| Compound | Functional | Remark | Result |
|---|---|---|---|
| Ge0.625Si0.375/Sn0.125Ge0.875 interface, coherently strained to (001)-oriented GaAs | ML-HSE06 + spin-orbit coupling | this method failed a lab check | valence band offset Ev(Si0.375Ge0.625) − Ev(Ge0.875Sn0.125) -0.5 eV |
| InP/Ge0.6875Si0.3125 interface, coherently strained to (001)-oriented Si0.15625Ge0.84375 | ML-HSE06 + spin-orbit coupling | this method failed a lab check | valence band offset Ev(InP) − Ev(Si0.3125Ge0.6875) -0.5 eV |
| InP/Al0.5Ga0.5As0.75Sb0.25 interface, coherently strained to (001)-oriented AlP0.75Sb0.25 | ML-HSE06 + spin-orbit coupling | this method failed a lab check | valence band offset Ev(InP) − Ev(Al0.5Ga0.5As0.75Sb0.25) -0.5 eV |
| Ga0.8125Al0.1875As/In0.0625Al0.9375As0.625P0.375 interface, coherently strained to (001)-oriented GaAs | ML-HSE06 + spin-orbit coupling | this method failed a lab check | valence band offset Ev(Al0.1875Ga0.8125As) − Ev(In0.0625Al0.9375As0.625P0.375) 0.6 eV |
| Mg0.6875Hg0.3125Se/Ga0.9375In0.0625As interface, coherently strained to (110)-oriented ZnTe | ML-HSE06 + spin-orbit coupling | this method failed a lab check | valence band offset Ev(Hg0.3125Mg0.6875Se) − Ev(In0.0625Ga0.9375As) -1.3 eV |
| Ga0.1875Al0.8125P/GaAs interface, coherently strained to (001)-oriented AlAs0.5625P0.4375 | ML-HSE06 + spin-orbit coupling | this method failed a lab check | valence band offset Ev(Al0.8125Ga0.1875P) − Ev(GaAs) -1.0 eV |
| Si0.5Ge0.375Sn0.125/Ge0.75Si0.25 interface, coherently strained to (110)-oriented Si | ML-HSE06 + spin-orbit coupling | this method failed a lab check | valence band offset Ev(Si0.5Ge0.375Sn0.125) − Ev(Si0.25Ge0.75) 0.0 eV |
| Ga0.9375In0.0625As/AlAs0.4375P0.375Sb0.1875 interface, coherently strained to (001)-oriented InP | ML-HSE06 + spin-orbit coupling | this method failed a lab check | valence band offset Ev(In0.0625Ga0.9375As) − Ev(AlAs0.4375P0.375Sb0.1875) 0.4 eV |
| Ga0.75In0.25As/GaSb0.75As0.25 interface, coherently strained to (001)-oriented In0.375Al0.625As | ML-HSE06 + spin-orbit coupling | this method failed a lab check | valence band offset Ev(In0.25Ga0.75As) − Ev(GaAs0.25Sb0.75) -0.7 eV |
| GaSb/Cd0.75Mg0.25S0.5Se0.5 interface, coherently strained to (001)-oriented In0.75Al0.25As | ML-HSE06 + spin-orbit coupling | this method failed a lab check | valence band offset Ev(GaSb) − Ev(Cd0.75Mg0.25S0.5Se0.5) 2.0 eV |
| In0.625Al0.375As/In0.5Al0.5As on AlSb(001) | ML-HSE06 + spin-orbit coupling | this method failed a lab check | valence band offset Ev(In0.625Al0.375As) − Ev(In0.5Al0.5As) 0.0 eV |
| Cd0.5625Zn0.4375S/Al0.75In0.25As interface, coherently strained to (001)-oriented AlAs0.5625P0.4375 | ML-HSE06 + spin-orbit coupling | this method failed a lab check | valence band offset Ev(Zn0.4375Cd0.5625S) − Ev(In0.25Al0.75As) -1.3 eV |
| Cd0.0625Mg0.9375S0.125Te0.875/Hg0.3125Zn0.625Mg0.0625S on CdTe(001) | ML-HSE06 + spin-orbit coupling | this method failed a lab check | valence band offset Ev(Cd0.0625Mg0.9375S0.125Te0.875) − Ev(Hg0.3125Zn0.625Mg0.0625S) -0.2 eV |
| In0.4375Ga0.5625As0.1875P0.8125/MgS on GaP(110) | ML-HSE06 + spin-orbit coupling | this method failed a lab check | valence band offset Ev(In0.4375Ga0.5625As0.1875P0.8125) − Ev(MgS) 2.3 eV |
| Ga0.4375In0.5625As/AlAs interface, coherently strained to (001)-oriented GaAs0.875Sb0.125 | ML-HSE06 + spin-orbit coupling | this method failed a lab check | valence band offset Ev(In0.5625Ga0.4375As) − Ev(AlAs) 0.7 eV |
| In0.25Al0.75As/In0.375Ga0.625As0.25P0.75 on GaAs(001) | ML-HSE06 + spin-orbit coupling | this method failed a lab check | valence band offset Ev(In0.25Al0.75As) − Ev(In0.375Ga0.625As0.25P0.75) 0.0 eV |
| InAs0.5Sb0.5/Al0.8125Ga0.1875Sb on InP(001) | ML-HSE06 + spin-orbit coupling | this method failed a lab check | valence band offset Ev(InAs0.5Sb0.5) − Ev(Al0.8125Ga0.1875Sb) 0.2 eV |
| In0.6875Ga0.3125As0.0625P0.9375/Ga0.5Al0.5As interface, coherently strained to (110)-oriented MgSe | ML-HSE06 + spin-orbit coupling | this method failed a lab check | valence band offset Ev(In0.6875Ga0.3125As0.0625P0.9375) − Ev(Al0.5Ga0.5As) -0.2 eV |
| Si0.9375Ge0.0625/Si0.65625Ge0.28125Sn0.0625 on Si0.75Ge0.25(001) | ML-HSE06 + spin-orbit coupling | this method failed a lab check | valence band offset Ev(Si0.9375Ge0.0625) − Ev(Si0.65625Ge0.28125Sn0.0625) -0.4 eV |
| Mg0.875Cd0.125Se/AlSb interface, coherently strained to (110)-oriented GaSb | ML-HSE06 + spin-orbit coupling | this method failed a lab check | valence band offset Ev(Cd0.125Mg0.875Se) − Ev(AlSb) -2.1 eV |
| InAs0.375P0.625/AlAs0.9375P0.0625 on InP(001) | ML-HSE06 + spin-orbit coupling | this method failed a lab check | valence band offset Ev(InAs0.375P0.625) − Ev(AlAs0.9375P0.0625) 0.2 eV |
| In0.5Al0.5As/In0.4375Al0.5625As on GaP0.375Sb0.625(001) | ML-HSE06 + spin-orbit coupling | this method failed a lab check | valence band offset Ev(In0.5Al0.5As) − Ev(In0.4375Al0.5625As) 0.0 eV |
| InP/ZnSe0.5625S0.4375 interface, coherently strained to (001)-oriented GaAs | ML-HSE06 + spin-orbit coupling | this method failed a lab check | valence band offset Ev(InP) − Ev(ZnS0.4375Se0.5625) 0.7 eV |
| Al0.0625Ga0.9375As0.4375Sb0.5625/In0.625Al0.375As0.4375P0.5625 on InP(001) | ML-HSE06 + spin-orbit coupling | this method failed a lab check | valence band offset Ev(Al0.0625Ga0.9375As0.4375Sb0.5625) − Ev(In0.625Al0.375As0.4375P0.5625) 0.8 eV |